Estimates for ideal, clean interfaces

P63/mmc Ti2AlC(0001) on Imma BaAg2(011) by ML-r2SCAN+rVV10 → work of separation 2.08 J/m²
TiO2(100) (P42/mnm) on top of trigonal CaMg2N2(0001) by ML-r2SCAN+rVV10 → work of separation 1.05 J/m²
orthorhombic LaRh(010) on top of orthorhombic Bi2O2S(021) by ML-r2SCAN+rVV10 (remark: this method failed a lab check: work of separation) → work of separation 1.58 J/m²
tetragonal HfSiS(001) on top of cubic ThGe(100) by ML-r2SCAN+rVV10 → work of separation 0.74 J/m²
cubic NaH(100) on top of tetragonal MgSb2O6(001) by ML-r2SCAN+rVV10 → work of separation 1.33 J/m²
cubic CdO(100) on top of cubic BaO(100) by ML-r2SCAN+rVV10 → work of separation 0.93 J/m²
hexagonal CuS(0001) on top of rhombohedral CsICl2(01-12) by ML-r2SCAN+rVV10 (remark: this method failed a lab check: work of separation) → work of separation 0.46 J/m²
hexagonal Hf5Ge3(10-11) on top of tetragonal BaTe3(101) by ML-r2SCAN+rVV10 (remark: this method failed a lab check: work of separation) → work of separation 2.36 J/m²
orthorhombic LaYO3(100) on top of rhombohedral KTbS2(10-14) by ML-r2SCAN+rVV10 → work of separation 0.94 J/m²
tetragonal CuAl2(101) on top of tetragonal YSi2(001) by ML-r2SCAN+rVV10 → work of separation 2.36 J/m²
P63/mcm Hf5Si3(10-10) on Pnnm RuAs2(010) by ML-r2SCAN+rVV10 (remark: this method failed a lab check: work of separation) → work of separation 3.1 J/m²
Ba(110)/SiO2(001) (α-cristobalite structure) by ML-r2SCAN+rVV10 (remark: this method failed a lab check: a work of adhesion's change between two substrates) → work of separation 2.75 J/m²
cubic Nb(110) on top of cubic TiIr3(110) by ML-r2SCAN+rVV10 → work of separation 6.09 J/m²
C2/m TiO(001) on P3121 Te(10-10) by ML-r2SCAN+rVV10 (remark: this method failed a lab check: work of separation) → work of separation 2.02 J/m²
cubic PdSb2(110) on top of tetragonal YSi2(101) by ML-r2SCAN+rVV10 → work of separation 1.92 J/m²
Cu(111)/TiAl-terminated Ti3AlC(001) (antiperovskite type) by ML-r2SCAN+rVV10 (remark: this method has passed no lab check, and failed one on pairs that react) → work of separation 3.07 J/m²
cubic ZrRh3(111) on top of trigonal SiO2(10-10) by ML-r2SCAN+rVV10 (remark: this method failed a lab check: work of separation) → work of separation 3.2 J/m²
cubic YbIn(110) on top of tetragonal BiOBr(001) by ML-r2SCAN+rVV10 (remark: this method failed a lab check: work of separation) → work of separation 0.69 J/m²
hexagonal Os(0001) on top of monoclinic Ga4GeO8(20-1) by ML-r2SCAN+rVV10 (remark: this method failed a lab check: work of separation) → work of separation 0.9 J/m²
Zr(0001)/NiSi(210) (MnP type) by ML-r2SCAN+rVV10 (remark: this method has passed no lab check, and failed one on pairs that react) → work of separation 3.83 J/m²
P3121 GeO2(10-11) on Fm-3m RbBr(100) by ML-r2SCAN+rVV10 → work of separation 0.54 J/m²
TiSi2(010) (Fddd) on top of trigonal TiSe2(0001) by ML-r2SCAN+rVV10 → work of separation 0.78 J/m²
cubic NiSi2(111) on top of tetragonal FePt(100) by ML-r2SCAN+rVV10 → work of separation 3.73 J/m²
orthorhombic MoP2(111) on top of orthorhombic ZnSb(001) by ML-r2SCAN+rVV10 (remark: this method failed a lab check: work of separation) → work of separation 1.25 J/m²